Crystal, Symmetry, Case, Method, Result
(112) tetragonal Y6SrSi2 surface, "P4/mmm, no. 123", -, ML-RPBE, oxygen adsorption energy calculated with the RPBE functional -3.49 eV
(0001) rhombohedral Ni2CoAc surface, "R-3m, no. 166", -, an ML model of the study of adsorption in HSE06+D4 (starting from r2SCAN's structures), HSE06-D4 adsorption energy of OH -2.12 eV
ZnMg6Sn2, P4/mmm, (112) surface, ML-RPBE, hydrogen adsorption energy calculated with the RPBE functional -0.09 eV
(101) orthorhombic Ga2Sc5Ge2 surface, "Cmce, no. 64", -, ML-RPBE, ΔE_ads(CO) at the RPBE level -1.71 eV
Sr2AuN, Cmcm, (130) surface, ML-RPBE, nitrogen adsorption energy calculated with the RPBE functional 0.79 eV
(11-2) monoclinic VGa2CuN4 surface, "Pm, no. 6", -, ML-RPBE, ΔE_ads(OH) at the RPBE level -0.20 eV
(111) monoclinic Zn2Ta4Sc2O5 surface, "C2/m, no. 12", -, an ML model of the study of adsorption in HSE06 (starting from r2SCAN's structures), F adsorption energy (HSE06) -2.17 eV
(010) triclinic Fe7Mn2Ge3 surface, "P-1, no. 2", -, an ML model of the study of adsorption in HSE06+D4 (starting from r2SCAN's structures), HSE06+D4 adsorption energy of sulfur -2.27 eV
(10-1) monoclinic GaIrLa2 surface, "P2_1/m, no. 11", -, an ML model of the study of adsorption in HSE06+D4 (starting from r2SCAN+rVV10's structures), HSE06-D4 adsorption energy of CO -2.48 eV
(101) orthorhombic IrBaSb surface, "Pnma, no. 62", -, ML-RPBE, ΔE_ads(CH3) at the RPBE level 0.73 eV
(001) tetragonal AlHf2As3 surface, "P-4m2, no. 115", -, ML-RPBE, oxygen adsorption energy calculated with the RPBE functional -0.27 eV
(021) orthorhombic ZnPd5Sc6 surface, "Cmmm, no. 65", -, ML-RPBE, nitrogen adsorption energy calculated with the RPBE functional -1.55 eV
(100) monoclinic Sr2SnCdAg2O2 surface, "P2_1, no. 4", -, ML-RPBE, hydrogen adsorption energy calculated with the RPBE functional 0.00 eV
Sn5Ge4, R-3m, (01-15) surface, ML-RPBE, hydrogen adsorption energy calculated with the RPBE functional -0.04 eV
Ca6Sb3P, P21/c, (001) surface, an ML model of the study of adsorption in HSE06 (starting from r2SCAN's structures), H adsorption energy (HSE06) 0.26 eV
(0001) hexagonal Zn9Cs surface, "P6_3/mmc, no. 194", -, ML-RPBE, oxygen adsorption energy calculated with the RPBE functional 0.02 eV